Sn3C2O (space group C2/m) / ML-r2SCAN meta-GGA / resistivity–mean free path product along the worst axis 117 ×10⁻¹⁶ Ω m²
Hf4Pd5 (space group I4/mmm) / ML-r2SCAN meta-GGA / resistivity–mean free path product along the worst axis 22.4 ×10⁻¹⁶ Ω m²
Fe5Ge2 (space group R-3m) / ML-r2SCAN meta-GGA / resistivity–mean free path product along the worst axis 11.2 ×10⁻¹⁶ Ω m²
Ca2RuPd3As4 (space group P-4m2) / ML-r2SCAN meta-GGA / resistivity–mean free path product along the worst axis 47.7 ×10⁻¹⁶ Ω m²
Ti4MnIr5 (space group P4/mmm) / ML-r2SCAN meta-GGA / resistivity–mean free path product along the worst axis 31.1 ×10⁻¹⁶ Ω m²
CaLaBe4Si4 (space group P4/mmm) / ML-r2SCAN meta-GGA / resistivity–mean free path product along the worst axis 38.9 ×10⁻¹⁶ Ω m²
CaYPdCu (space group Amm2) / ML-r2SCAN meta-GGA / resistivity–mean free path product along the worst axis 20.8 ×10⁻¹⁶ Ω m²
La6IrAg5 (space group Cmmm) / ML-r2SCAN meta-GGA / resistivity–mean free path product along the worst axis 19.9 ×10⁻¹⁶ Ω m²
La6Bi2Te3S (space group C2/m) / ML-r²SCAN+rVV10 / resistivity–mean free path product along the worst axis 46.9 ×10⁻¹⁶ Ω m²
NaGd6Sc2Sb4Te15 (space group C2) / ML-r²SCAN+rVV10 / resistivity–mean free path product along the worst axis 274 ×10⁻¹⁶ Ω m²
Ni4GeRu3Pt16 (space group P1) / ML-r2SCAN meta-GGA / resistivity–mean free path product along the worst axis 18.0 ×10⁻¹⁶ Ω m²
Si2Pd2Cu2GaIn (space group P-4m2) / ML-r2SCAN meta-GGA / resistivity–mean free path product along the worst axis 14.3 ×10⁻¹⁶ Ω m²
Pd4RhZn (space group P2/m) / ML-r2SCAN meta-GGA / resistivity–mean free path product along the worst axis 13.4 ×10⁻¹⁶ Ω m²
La4SnCoO (space group C2/m) / ML-r2SCAN meta-GGA / resistivity–mean free path product along the worst axis 57 ×10⁻¹⁶ Ω m²
Pd5InSe (space group P4/mmm) / ML-r2SCAN meta-GGA / resistivity–mean free path product along the worst axis 20.0 ×10⁻¹⁶ Ω m²
Al5V22Sn5 (space group P-3m1) / ML-r2SCAN meta-GGA / resistivity–mean free path product along the worst axis 56 ×10⁻¹⁶ Ω m²